Please note that all values here are machine-learned estimates of the indicated method's results, not actual calculations or measurements. Some random noise has been added.

As for one Pd atom adsorbed on the sheet next to the Fe adatom in 1L MoS2, the binding energy (cost of moving the two defects far apart, all species neutral) with surrogate hybrid DFT (HSE06) comes out at about 1.81 eV.
Here the bulk-to-interface segregation energy for Er on Si(110) with a single Hf interstitial at the interface (remark: an idealized interface) is given by surrogate DFT (r2SCAN) as -2.2 eV.
Note on an interstitial platinum atom paired with an interstitial vanadium atom in 2H-WSe₂: E_bind (neutral defects, energy released on pairing) with surrogate hybrid DFT (HSE06) is about 1.0 eV.
For the best-site segregation energy (interface minus semiconductor interior) for a single N interstitial at the TiNi2Ga (relaxed from COD 1522461)/Si(111) interface (remark: an idealized interface), the surrogate DFT (r2SCAN) value is about -0.2 eV.
Within surrogate hybrid DFT (HSE06), the association energy (neutral pair from neutral constituents, energy cost of separating the pair) for a S atom occupying a P lattice site adjacent to interstitial H in zincblende InP comes to 0.4 eV.
With surrogate DFT (r2SCAN), the dopant segregation energy for a single Zn interstitial at the Ge(111) face beneath a layer of GdSi2 (remark: an idealized interface) is about -2.88 eV.
For B at an interstitial site paired with substitutional Br (B_i–Br_Si) in Si-I, the complex binding energy for neutral defects (isolated defects minus complex) expected from surrogate hybrid DFT (HSE06) is 3.65 eV.
Next is ScB2 on SiGe(001) with a single Ta interstitial at the interface (remark: an idealized interface), where surrogate DFT (r2SCAN) puts the segregation energy (energy change on moving the dopant from inside the semiconductor to its most stable interface site) at -2.4 eV.
Next is the Ir(111)/CaWO4(001) interface with C at 0.38 monolayer coverage (remark: not checked against measurements), where surrogate DFT (r2SCAN) puts the relaxed adhesion energy (work per area to split the interface, minimized over which surface keeps the impurity) at 0.14 J m-2.
